Estimated by a model fitted to DFT

| Crystal | Functional | Remark | Work of separation [J/m2] |
|---|---|---|---|
| cubic LaCd(111)/tetragonal Hf3Ge2(110) | ML-estimated r2SCAN+rVV10 | - | 2.76 |
| rhombohedral PdCoO2(01-12)/orthorhombic YCuS2(100) | ML-estimated r2SCAN+rVV10 | this method failed a lab check: work of separation | 1.57 |
| rhombohedral Bi(01-12)/NiAs-type RhTe(10-10) | ML-estimated r2SCAN+rVV10 | - | 0.7 |
| P42/mnm MoO2(100) on I4/mmm Ca2ZnN2(001) | ML-estimated r2SCAN+rVV10 | this method failed a lab check: work of separation | 1.06 |
| anti-ThCr2Si2-type La2BiO2(101)/cubic CoSi2(110) | ML-estimated r2SCAN+rVV10 | - | 1.64 |
| α-Pa(110)/tetragonal CuInS2(101) | ML-estimated r2SCAN+rVV10 | this method failed a lab check: work of separation | 2.79 |
| pyrochlore Bi2Ru2O7(100)/trigonal Rb2PtC2(10-10) | ML-estimated r2SCAN+rVV10 | this method failed a lab check: work of separation | 1.41 |
| rhombohedral Pt2Te3(0001)/hexagonal SrPd5(10-10) | ML-estimated r2SCAN+rVV10 | - | 1.72 |
| hexagonal AlB2(10-11)/rhombohedral CaGa2As2(11-20) | ML-estimated r2SCAN+rVV10 | this method failed a lab check: work of separation | 1.17 |
| tetragonal Sr2TiO4(001)/tetragonal Cu2ZnGeS4(001) | ML-estimated r2SCAN+rVV10 | - | 0.94 |
| cubic V3Sn(100)/cubic KCl(100) | ML-estimated r2SCAN+rVV10 | this method failed a lab check: work of separation | 0.44 |
| Pm-3m HfIr3(111) on P-3m1 Sb2Te(0001) | ML-estimated r2SCAN+rVV10 | - | 2.13 |
| V(110) on V2C(111) (ζ-Fe2N structure) | ML-estimated r2SCAN+rVV10 | this method has passed no lab check, and failed one on pairs that react | 4.82 |
| body-centered tetragonal In(101)/hexagonal CuScO2(10-10) | ML-estimated r2SCAN+rVV10 | this method failed a lab check: work of separation | 0.64 |
| Fm-3m La(111) on R-3c Al6Ge5(11-20) | ML-estimated r2SCAN+rVV10 | this method failed a lab check: work of separation | 2.64 |
| orthorhombic YGe(111)/fcc Cu(110) | ML-estimated r2SCAN+rVV10 | - | 2.6 |
| rhombohedral Bi4Se3(0001)/trigonal BaMg2P2(0001) | ML-estimated r2SCAN+rVV10 | this method failed a lab check: work of separation | 0.68 |
| tetragonal TaAs(101)/trigonal PtSe2(0001) | ML-estimated r2SCAN+rVV10 | - | 1.03 |
| bcc W(111)/cubic C(111) | ML-estimated r2SCAN+rVV10 | this method failed a lab check: work of separation | 5.94 |
| TiAl(101) on WO3(010) (monoclinic tungsten trioxide structure) | ML-estimated r2SCAN+rVV10 | this method failed a lab check: a work of adhesion's change between two substrates | 2.69 |
| cubic BP(110)/tetragonal TeO2(101) | ML-estimated r2SCAN+rVV10 | - | 1.12 |
| rhombohedral MoB2(10-14)/monoclinic Te2O5(100) | ML-estimated r2SCAN+rVV10 | this method failed a lab check: work of separation | 2.72 |
| tetragonal Ga2AsP(112) [zincblende (110)]/rhombohedral LaAlO3(01-12) | ML-estimated r2SCAN+rVV10 | - | 1.33 |
| Fm-3m Ni(110) on Pm-3m Pd3Sn(111) | ML-estimated r2SCAN+rVV10 | - | 3.49 |